A fitted model's guesses for materials that may not exist (not first-principles results)

ML-HSE06 on a learned potential's paths run on La3Si2O8P (C2/c), La vacancy diffusion, ion charge: 3, path: the easiest finished: diffusion barrier = 2.36 eV
ML-r2SCAN on a learned potential's paths run on disodium tellurate (Na2TeO4) (P2_1/c), O vacancy diffusion, ion charge: -2, path: the easiest finished: diffusion barrier = 0.66 eV
ML-r2SCAN on a learned potential's paths run on W2B (I4/mcm), W migration by the interstitial mechanism, path: the easiest finished: diffusion barrier = 0.55 eV
ML-HSE06 on a learned potential's paths run on AgInSe2 (I-42d), Ag migration by the interstitial mechanism, charge: 1, path: the easiest finished: diffusion barrier = 0.07 eV
ML-HSE06 on a learned potential's paths run on CsHgAsS3 (P21/c), As migration by the interstitial mechanism, charge: 1, path: the easiest finished: diffusion barrier = 0.55 eV
ML-HSE06 on a learned potential's paths run on CsBS2 (I-42d), diffusion of interstitial Cs, ion charge: 1, path: the easiest finished: diffusion barrier = 0.14 eV
ML-r2SCAN on a learned potential's paths run on AgMgIrF6 (P-31c), F vacancy diffusion, ion charge: -1, path: the easiest finished: diffusion barrier = 0.65 eV
ML-r2SCAN on a learned potential's paths run on In5GeS4 (I4/m), diffusion of interstitial S, path: the easiest finished: diffusion barrier = 0.66 eV
ML-r2SCAN on a learned potential's paths run on magnesium orthostannate (Mg2SnO4) (R-3m), O vacancy diffusion, ion charge: -2, path: the easiest finished: diffusion barrier = 1.05 eV
ML-r2SCAN+rVV10 on a learned potential's paths run on RbGaTe2 (I-42d), diffusion of interstitial Te, path: the easiest finished: diffusion barrier = 0.25 eV
ML-r2SCAN on a learned potential's paths run on ZnZrO3 (R3c), Zn migration by the vacancy mechanism, charge: 2, path: the easiest finished: diffusion barrier = 1.85 eV
ML-HSE06 on a learned potential's paths run on distrontium titanate (Sr2TiO4) (I4/mmm), O vacancy diffusion, ion charge: -2, path: the easiest finished: diffusion barrier = 0.62 eV
ML-r2SCAN+rVV10 on a learned potential's paths run on RbLiTiSe3 (P4/mmm), diffusion of interstitial Se, path: the easiest finished: diffusion barrier = 0.40 eV
ML-r2SCAN on a learned potential's paths run on NaCu2O2 (I4_1/amd), Cu vacancy diffusion, ion charge: 1, path: the easiest finished: diffusion barrier = 0.68 eV
ML-r2SCAN on a learned potential's paths run on YMgSn (C2/m), diffusion of interstitial Sn, path: the easiest finished: diffusion barrier = 0.74 eV
ML-r2SCAN on a learned potential's paths run on Ir13Ge3 (Pmmn), Ir vacancy diffusion, path: the easiest finished: diffusion barrier = 2.03 eV
ML-r2SCAN on a learned potential's paths run on MgSeO3·6H2O (R3), O migration by the vacancy mechanism, charge: -2, path: the easiest finished: diffusion barrier = 0.68 eV
ML-r2SCAN on a learned potential's paths run on Ti2GeC (P21/m), Ge migration by the vacancy mechanism, path: the easiest finished: diffusion barrier = 0.73 eV
ML-r2SCAN on a learned potential's paths run on Bf-titanium monoboride, B vacancy diffusion, path: the easiest finished: diffusion barrier = 1.48 eV
ML-HSE06 on a learned potential's paths run on CdCaSe2 (P-4m2), diffusion of interstitial Se, path: the easiest finished: diffusion barrier = 0.42 eV
ML-r2SCAN on a learned potential's paths run on KBa2Cr2F11 (I4/mmm), F vacancy diffusion, ion charge: -1, path: the easiest finished: diffusion barrier = 0.24 eV
ML-r2SCAN on a learned potential's paths run on BiZn2O2(PO4) (Pnma), diffusion of interstitial Zn, ion charge: 2, path: the easiest finished: diffusion barrier = 0.52 eV
ML-HSE06 on a learned potential's paths run on SrSc2(SeS3)4 (P-1), Sr migration by the vacancy mechanism, charge: 2, path: the easiest finished: diffusion barrier = 1.10 eV
ML-r2SCAN on a learned potential's paths run on AcB2O4Br (P-1), O vacancy diffusion, ion charge: -2, path: the easiest finished: diffusion barrier = 0.66 eV